formula; functional; remark; density [g/cm^3]
amorphous hafnium silicon zirconium oxynitride (Hf0.72Si0.16Zr0.12O0.8N0.8); ML-r2SCAN+rVV10; a learned potential made the glass; 8.5
Ir0.63Co0.19B0.18 metallic glass; ML-r2SCAN; a learned potential made the glass; 15.6
a-Si0.54Ge0.27B0.1Al0.09O1.91; ML-r2SCAN+rVV10; a learned potential made the glass; 2.6
a-P0.41Ge0.3Se0.29; ML-r2SCAN+rVV10; a learned potential made the glass; 4.0
a-Si0.54In0.31Ga0.15O1.77; ML-r2SCAN+rVV10; a learned potential made the glass; 4.0
a-Si0.85Sr0.1Al0.05Ox; ML-r2SCAN+rVV10; a learned potential made the glass; 2.5
amorphous Si37Te11S26Se26; ML-r2SCAN+rVV10; a learned potential made the glass; 2.9
a-Y0.39P0.31Si0.18La0.12O1.9; ML-r2SCAN+rVV10; a learned potential made the glass; 4.2
a-Zr0.6Nb0.24Ge0.16O2.12; ML-r2SCAN+rVV10; a learned potential made the glass; 5.1
glassy Si26.5Sr6Ti2.8O64.7; ML-r2SCAN+rVV10; a learned potential made the glass; 2.8
amorphous indium zinc gallium oxide (Zn/(In+Zn+Ga) = 0.35, Ga/(In+Zn+Ga) = 0.28); ML-r2SCAN+rVV10; a learned potential made the glass; 6.0
a-Zr0.42Ti0.38Nb0.2O2.1; ML-r2SCAN+rVV10; a learned potential made the glass; 4.8